Surrogate-model predictions

formula	space group	system	method	remark	result
monoclinic HfO2	-	S on the O site paired with a Cr interstitial	surrogate HSE06	-	stabilization energy of the pair in S_O(0) + Cr_i(+1) → S_O–Cr_i(+1) 0.48 eV
cuprite Cu2O	-	sulfur atom occupying an oxygen site next to silicon substituting for copper	ML-estimated HSE06	-	binding energy for S_O(0) + Si_Cu(-1) → S_O–Si_Cu(-1) 0.02 eV
wurtzite GaN	-	Li_Ga-O_i complex	estimated HSE06	shallow levels aren't counted	E(+1/0) − E_VBM 0.5 eV
Hf0.5Zr0.5O2 in hafnia's polar orthorhombic form, with Hf and Zr in alternate (001) planes	-	Zn on the Zr site beside a N atom occupying an O site	surrogate HSE06	-	binding energy (positive if they attract) (N_O(-1) + Zn_Zr(-2) → N_O–Zn_Zr(-3)) -0.33 eV
bixbyite In2O3	-	extra, interstitial sodium atom beside an extra, interstitial fluorine atom	ML-estimated HSE06	shallow levels aren't counted	thermodynamic charge transition level (+1/0) from the valence band 0.59 eV
zinc-blende GaAs	F-43m	complex of substitutional Ba on the Ga sublattice and K in place of one Ga atom	ML-HSE06	-	reaction energy gain for Ba_Ga(-1) + K_Ga(0) → Ba_Ga–K_Ga(-1) 0.66 eV
BN	F-43m	Se_N-Ta_B complex	estimated HSE06	shallow levels aren't counted	transition level for +3/+2 relative to the VBM 2.29 eV
diamond cubic Si	Fd-3m	Mn at an interstitial site immediately neighbouring interstitial Si	ML-HSE06	-	binding energy (Fermi level at the conduction band's bottom) 2.33 eV
fluorite CaF2	-	nearest-neighbor pair of substitutional hafnium on the calcium sublattice and a bromine atom occupying a fluorine site	ML-HSE06	shallow levels aren't counted	ε(+1/0) referenced to the valence band edge 7.77 eV
germanium	-	nearest-neighbor pair of a Ge vacancy and Bi at a Ge site	estimated HSE06	-	binding energy for all-neutral constituents 1.91 eV
wurtzite AlN	-	complex of an As_N substitution and titanium at an aluminum site	surrogate HSE06	shallow levels aren't counted	(+4/+3) level measured from the valence band maximum 0.03 eV
3C-SiC	-	nearest-neighbor pair of an extra, interstitial sodium atom and an iron interstitial	ML-HSE06	-	binding energy (positive if they attract) (Fe_i(+2) + Na_i(+1) → Fe_i–Na_i(+3)) -0.6 eV
InGaZnO4	P2/m	Ca occupying one Zn site immediately neighbouring interstitial O, an ordered alloy	estimated HSE06	-	E_B (neutral) 0.23 eV
GaSb	-	La atom at an interstitial site in charge state +3, zinc-blende	ML-estimated HSE06	-	kinetic barrier to long-range diffusion 1.37 eV
alpha-SnO	P4/nmm	Ga_Sn-Hf_Sn pair	ML-predicted HSE06	-	binding energy (positive if they attract) (Ga_Sn(+1) + Hf_Sn(0) → Ga_Sn–Hf_Sn(+1)) 0.03 eV
quartz-type GeO2	-	vacancy of Ge next to interstitial C	ML-predicted HSE06	shallow levels aren't counted	depth of the +2/+1 level below the CBM 4.4 eV